Properties predicted by machine learning for materials that may not exist (not first-principles results):

1. BaCuRh (C2/c), (111̄) slab: ML-r²SCAN WF 2.28 eV
2. amorphous Zr71Ni21Si8 oxide: ML-r2SCAN+rVV10 (remark: a learned potential made the glass) material density 5.30 g/cm3
3. RbY₃Al₃InSe₁₁ (R3m): ML-r2SCAN+rVV10 (remark: without LO-TO splitting) top zone-centre optical mode 405 cm^-1
4. YTa3S4 (Pm-3n), (211) surface: ML-r²SCAN specific surface energy 0.70 J/m^2
5. a-Ho₀.₇Be₀.₃O₁.₃₅/GaN stack: ML-r2SCAN with hybrid band edges (remark: a learned potential made the glass; this method failed a lab check; 4f levels left out) conduction-band offset (Ho₀.₇Be₀.₃O₁.₃₅ minus GaN) 1.64 eV
6. Si (100)/AuGa₂ interface, with segregated Au: ML-r²SCAN interfacial energy per unit area (γ_int) 0.72 J/m^2
7. O in the Al matrix (T = 800 K): ML-r²SCAN intergranular segregation free energy -0.30 eV
8. amorphous Ta₂₀.₁Bi₁₁.₈O₆₈.₁: ML-r2SCAN with HSE06's shift (remark: a learned potential made the glass; this method failed a lab check) predicted Tauc gap energy ET 4.16 eV
9. NaEuAsO4 (Pc): ML-r²SCAN formation energy -2.24 eV atom⁻¹
10. HfInPd (Pnma): ML-r²SCAN formation energy -0.51 eV atom⁻¹
11. amorphous Zr61Hf39 oxynitride with 40% N: ML-r2SCAN+rVV10 (remark: a learned potential made the glass) material density 7.31 g/cm3
12. LaY₃In₄Te₁₂ (P3), at T = 300 K: ML-r2SCAN+rVV10 isotope-pure lattice thermal conductivity (LTC) 0.74 W m⁻¹ K⁻¹